Machine-learning estimates, not calculations

monoclinic HfO$_2$, (Hf$_\text{O}$ + N$_\text{i}$) complex by ML-predicted HSE06 -> binding energy (positive if they attract) (Hf_O(+1) + N_i(-3) → Hf_O–N_i(-2)) 2.33 eV